P6/mmm HfB2 (0001) contact on Pnma SrTa2O6 (100) | ML-r2SCAN+rVV10 with HSE06 band edges (remark: this method failed a lab check) | ΦBn 0.40 eV
Im-3m Nb (110) contact on P3121 Te (10-10), coincidence cell 2 | ML-r2SCAN+rVV10 with HSE06 band edges (remark: this method failed a lab check) | ΦBn 0.35 eV
Cmcm FeAl6 (111) contact on Cmcm Sr2Ta2O7 (010) | ML-r2SCAN+rVV10 with HSE06 band edges (remark: this method failed a lab check) | ΦBn -0.06 eV
Pm-3m NbIr3 (110) contact on P42/mnm MgF2 (110) | ML-r2SCAN+rVV10 with HSE06 band edges (remark: this method failed a lab check) | ΦBn 2.74 eV